Estimates, from a fitted model

For each compound: ML-estimated highest optical phonon frequency [cm⁻¹]; ML-estimated bulk modulus K [gigapascals]; ML-estimated melting point [K]; ML-estimated linear thermal expansion coefficient [10⁻⁶/K]; ML-estimated formation enthalpy per atom [eV/atom]
Sr2Fe0.54Ni0.46Te0.91O6 = 756, 145, 1800, 11, -2.30
Cs3BiO3 = 543, 21.3, 940, 26, -1.52
Cs-Cu-Ta compound CsCuTa2 = 275, 38.6, 1300, 17, 0.18
Tl2Se3 (thallium selenide) = 221, 22.2, 650, 20, -0.23
Br3 F11 Sb2 = 671, 11.7, 370, 32, -1.76
Li2MnH9 = 2025, 24.2, 520, 24, -0.09
CoAgTe2 (cobalt silver telluride) = 212, 68, 1100, 15, -0.17
C6 Cu2 Mn1 N6 Na1 = 2034, 33.3, 700, 11, 0.13
Sr3Al2N4 (strontium aluminum nitride) = 730, 101, 1800, 10, -1.22
Cr3 Fe4 O12 Y1 = 711, 208, 1900, 9, -2.24
PdMnO2 (palladium manganese oxide) = 646, 153, 1800, 7.5, -1.43
Cu1 O6 Se1 Sr2 = 808, 103, 1500, 12, -2.01
CaCo2As2O8 = 918, 82, 1400, 11, -1.83
KFeSe2O8 (C2/m) = 949, 34.2, 930, 17, -1.21
CaMg0.95Fe0.05SiO4 = 962, 112, 1900, 9, -3.30
Br4 O2 Sn6 (P21/c, No. 14) = 444, 23.5, 660, 22, -0.92
CsYbF4 = 456, 41.8, 1300, 17, -3.87
Ba4 Cl6 O13 Te6 = 678, 32.0, 1000, 22, -1.92
La1 O1 Sc1 Se2 = 475, 81, 1800, 12, -2.73
F10 Na2 Sb1 Yb1 = 656, 38.2, 880, 19, -3.17
Cs0.15Rb0.85AgC2 (cesium rubidium silver carbide) = 1991, 23.0, 880, 21, 0.28
Ta2C0.9751Ti0.0098 = 661, 266, 3400, 5.9, -0.68
VCrMoS7 = 516, 26.7, 1000, 12, -0.74
Rb2CdSnTe4 (rubidium cadmium tin telluride) = 190, 15.6, 990, 30, -0.73
Li3NbO8 (lithium niobium oxide) = 873, 58, 990, 30, -1.68
Cs1 Ge1 O5 Sb1 = 930, 78, 1500, 9, -1.92
Rb4GeS4 = 404, 18.5, 1000, 29, -1.27
Li2AgBiI6 (lithium silver bismuth iodide) = 235, 18.0, 700, 29, -0.73
AuS3 (gold sulfide) = 458, 21.3, 660, 21, 0.04
Cl4 O1 Rb1 V1 = 879, 10.2, 450, 36, -1.77
Ge1 Ir1 O4 = 831, 270, 1500, 5.0, -1.35
BaZnI4 (Pbcn) = 177, 16.1, 810, 27, -1.40